Properties predicted by machine learning for materials that may not exist:

[ML-r2SCAN] thulium molybdenum oxide Tm2MoO6 [I-42m, tetragonal], (001)-oriented surface, from the bulk band edges (remark: 4f levels left out): valence band maximum below the vacuum level = 8.17 eV
[ML-r2SCAN] Mn [P4132], dilute Ga solute: solution energy relative to the elemental solute = -0.62 eV
[ML-r2SCAN] lithium bismuth telluride LiBiTe2 [R-3m, rhombohedral], lithium–bismuth anti-site defect pair, charge: 0: E_f (close antisite pair) = 0.67 eV
[ML-r2SCAN] Er2SiO5 [P-1, triclinic] (remark: 4f levels left out): estimated electronic band gap = 5.39 eV
[ML-r²SCAN+rVV10 with HSE06 band edges] hexagonal CuScO2(11-20) contacted by cubic SrTl(110) (remark: this method failed a lab check): Schottky barrier Φ_n = 1.25 eV
[ML-r2SCAN] La3Sc3Cu7Ag7Pd10 [C2/m, monoclinic]: compression modulus = 114 GPa
[ML-r2SCAN] Sc-Bi compound Sc3Bi4 [C2/m, monoclinic], (100)-oriented surface: surface energy per unit area = 0.56 J/m²
[ML-r²SCAN with HSE06 band edges] MgIn deposited on ZnO(0001) (remark: this method failed a lab check): Schottky barrier Φ_n = -0.26 eV
[ML-r²SCAN+rVV10] Co-In compound Co2In3 [P-3m1, trigonal]: E_f = 0.07 eV atom⁻¹
[ML-r2SCAN] Zr4V4Bi3SbO24 [I212121]: elastic shear modulus = 55 GPa
[ML-HSE06 + spin-orbit coupling] Hg0.625Zn0.375Te–Cd0.875Mg0.125Se0.1875Te0.8125 heterointerface, strained to InP (001) (remark: this method failed a lab check): VBO (Hg0.625Zn0.375Te relative to Cd0.875Mg0.125Se0.1875Te0.8125) = 0.47 eV
[ML-r²SCAN+rVV10] C13H22O(001) slab [P-1, triclinic]: valence band maximum below the vacuum level = 4.44 eV
[ML-r²SCAN with hybrid band edges] amorphous HoTaO4 on GaN (remark: a learned potential made the glass; this method failed a lab check; 4f levels left out): electron tunneling barrier = 1.60 eV
[ML-r2SCAN] Bi3O4I [P1, triclinic], temperature: 300: isotropic average of the lattice thermal conductivity tensor at 300 K without isotopic disorder (phonon Boltzmann equation, r2SCAN meta-GGA) = 1.11 W m-1 K-1
[ML-r²SCAN+U] NiSb2O6 [P63, hexagonal]: elastic shear modulus = 90 GPa
[ML-r²SCAN+rVV10] Y4N2Se2S(010) slab [C2/m, monoclinic]: valence band maximum below the vacuum level = 4.14 eV